ML-r2SCAN meta-GGA gives NbV5Ga2 intermetallic in Im-3m, no. 229 a cohesive energy of the solid of 4.62 eV/atom.
ML-r2SCAN meta-GGA predicts that Sc5Ge2S3 in Pmmn has a cohesive energy of the solid of 5.33 eV/atom.
ML-r²SCAN+rVV10 gives ScSb3Se6 in Pm a cohesive energy of the solid of 3.53 eV/atom.
ML-r2SCAN meta-GGA predicts that Sr3Ga2O6 in R-3 has a cohesive energy of the solid of 5.20 eV/atom.
ML-r2SCAN meta-GGA gives Ir2ZnCd2 intermetallic in P4/mbm, no. 127 a cohesive energy of the solid of 3.52 eV/atom.
ML-r2SCAN meta-GGA gives CaMgAgSn2 in I-4m2 a cohesive energy of the solid of 3.00 eV/atom.
ML-r2SCAN meta-GGA predicts that Ru6Au7B2Si3 in P4/mmm, no. 123 has a cohesive energy of the solid of 5.13 eV/atom.
ML-r²SCAN+rVV10 predicts that C4H11B10INO3Re in P1, no. 1 has a cohesive energy of the solid of 5.17 eV/atom.
ML-r2SCAN meta-GGA predicts that La6Hf3Co15As9Rh5 in Pmm2, no. 25 has a cohesive energy of the solid of 5.05 eV/atom.
ML-r2SCAN meta-GGA predicts that bismuth iridium oxide (BiIrO4) in C2/c, no. 15 has a cohesive energy of the solid of 4.48 eV/atom.
ML-r2SCAN meta-GGA predicts that barium indium niobium nitride (Ba2InNbN4) in Pmn21, no. 31 has a cohesive energy of the solid of 4.89 eV/atom.
ML-r2SCAN meta-GGA predicts that Cu8TeAs3 in P3, no. 143 has a cohesive energy of the solid of 3.49 eV/atom.
ML-r2SCAN meta-GGA predicts that Hf2TaC2P in P63mc, no. 186 has a cohesive energy of the solid of 7.65 eV/atom.
ML-r2SCAN meta-GGA gives Cd2Nb5Cr in I4/mmm a cohesive energy of the solid of 4.55 eV/atom.
ML-r2SCAN meta-GGA predicts that Na2Cr3P2Se4 in C2/m, no. 12 has a cohesive energy of the solid of 3.50 eV/atom.
ML-r2SCAN meta-GGA gives zirconium iridium bismuth oxide (ZrIrBiO) in P4/nmm, no. 129 a cohesive energy of the solid of 5.85 eV/atom.
ML-r²SCAN+rVV10 predicts that ZrScGe6Te8 in P3m1, no. 156 has a cohesive energy of the solid of 3.76 eV/atom.
ML-r2SCAN meta-GGA predicts that V8Ga intermetallic in Fmmm, no. 69 has a cohesive energy of the solid of 4.55 eV/atom.
ML-r2SCAN meta-GGA predicts that TiTa2V5 intermetallic in I4/mmm, no. 139 has a cohesive energy of the solid of 5.50 eV/atom.
ML-r2SCAN meta-GGA gives ScTi2Mo2 intermetallic in I4/mmm, no. 139 a cohesive energy of the solid of 4.94 eV/atom.
ML-r2SCAN meta-GGA gives Cr3C2N in P41, no. 76 a cohesive energy of the solid of 5.24 eV/atom.
ML-r²SCAN+rVV10 gives potassium cesium lanthanum chloride (KCs2LaCl6) in R3, no. 146 a cohesive energy of the solid of 4.00 eV/atom.
ML-r²SCAN+rVV10 gives Ba3Pt2Bi3 in Cmcm a cohesive energy of the solid of 4.23 eV/atom.
ML-r2SCAN meta-GGA gives copper zinc arsenide (Cu3ZnAs2) in P6/mmm, no. 191 a cohesive energy of the solid of 3.11 eV/atom.